{"compound": "AlAs0.6875P0.3125/Zn0.4375Cd0.5625S0.4375Se0.5625 on GaAs(001)", "method": "ML-HSE06 + spin-orbit coupling", "remark": "this method failed a lab check", "barrier height for electrons going from AlAs0.6875P0.3125 to Zn0.4375Cd0.5625S0.4375Se0.5625 [eV]": -0.48}
{"compound": "Al0.4375Ga0.5625As0.4375P0.5625–Al0.25Ga0.75As heterointerface, (110) orientation, at the in-plane lattice constant of GaAs", "method": "ML-HSE06 + spin-orbit coupling", "remark": "this method failed a lab check", "barrier height for electrons going from Al0.4375Ga0.5625As0.4375P0.5625 to Al0.25Ga0.75As [eV]": -0.03}
{"compound": "InAs0.1875P0.8125–In0.625Al0.375As0.375P0.625 heterointerface, (001) orientation, at the in-plane lattice constant of InAs", "method": "ML-HSE06 + spin-orbit coupling", "remark": "this method failed a lab check", "barrier height for electrons going from InAs0.1875P0.8125 to In0.625Al0.375As0.375P0.625 [eV]": 0.36}
{"compound": "Cd0.0625Zn0.9375O–In0.0625Al0.9375N heterointerface, (0001) orientation, at the in-plane lattice constant of Al0.6875Ga0.3125N", "method": "ML-HSE06 + spin-orbit coupling", "remark": "this method failed a lab check", "barrier height for electrons going from Cd0.0625Zn0.9375O to In0.0625Al0.9375N [eV]": 1.55}
{"compound": "AlAs0.375Sb0.625–In0.5Al0.5As heterointerface, (001) orientation, at the in-plane lattice constant of AlAs0.125Sb0.875", "method": "ML-HSE06 + spin-orbit coupling", "remark": "this method failed a lab check", "barrier height for electrons going from AlAs0.375Sb0.625 to In0.5Al0.5As [eV]": -0.53}
{"compound": "Hg0.125Zn0.875Se–CdTe heterointerface, (001) orientation, at the in-plane lattice constant of GaSb", "method": "ML-HSE06 + spin-orbit coupling", "remark": "this method failed a lab check", "barrier height for electrons going from Hg0.125Zn0.875Se to CdTe [eV]": 0.56}
{"compound": "In0.1875Al0.8125As–In0.25Al0.125Ga0.625P heterointerface, (001) orientation, at the in-plane lattice constant of GaAs", "method": "ML-HSE06 + spin-orbit coupling", "remark": "this method failed a lab check", "barrier height for electrons going from In0.1875Al0.8125As to In0.25Al0.125Ga0.625P [eV]": 0.04}
{"compound": "AlAs–In0.1875Ga0.8125As0.75P0.25 heterointerface, (001) orientation, at the in-plane lattice constant of Al0.9375Ga0.0625As", "method": "ML-HSE06 + spin-orbit coupling", "remark": "this method failed a lab check", "barrier height for electrons going from AlAs to In0.1875Ga0.8125As0.75P0.25 [eV]": -0.17}